Neural-network predictions for materials that may not exist.

Within ML-G0W0 with spin-orbit coupling, ordered Ba0.5Ca0.5Br2 (P2/c, #13) is found to have an estimated bandgap of 7.1 eV.
Zn4Fe9Co3O16 (C2/c, #15) was studied in ML-r2SCAN meta-GGA, where its εs equals 14.
Within an ML model of a learned potential, glassy As0.27Sb0.19Te0.44S0.1 is found to have a mass per unit volume of 5.4 g/cm^3.
Within ML-r2SCAN meta-GGA, Ba5Ca3 (Pmm2) is found to have a shear modulus μ of 6 GPa.
Ca2SnSe3(011) surface (Immm, #71) (from the bulk band edges) was studied in ML-r2SCAN+rVV10, where its ionization energy equals 4.5 eV.
Sc2NiSe (Cmcm, #63) was studied in ML-revTPSS, where its ΔEf equals -1.1 eV/atom.
Mn8Rh (I4/mmm, #139) was studied in ML-r2SCAN meta-GGA, where its shear modulus μ equals 58 GPa.
C2/c Lu2SiO5(20-1) on F-43m GaSb(110) was studied in ML-r2SCAN+rVV10 (remark: this method failed a lab check), where its ideal work of separation equals 0.6 J/m2.
Within ML-r2SCAN+rVV10, the In(101)–PtSe2 monolayer interface is found to have an unrelaxed work of separation W_sep of 0.6 J/m2.
Within ML-r2SCAN+rVV10 with HSE06 band edges, Re(0001) on SrF2(111) (fluorite structure) is found to have a Schottky barrier height for electrons of 3.4 eV.
Within ML-r2SCAN meta-GGA, a FeMo/amorphous ZrO2 gate stack, interfacial oxygen 7 nm⁻² (remark: a learned potential made the glass) is found to have an unrelaxed work of separation of 2.6 J/m2.
CuZnScS3 (R3m, #160) was studied in ML-HSE06 hybrid DFT, where its estimated bandgap equals 2.0 eV.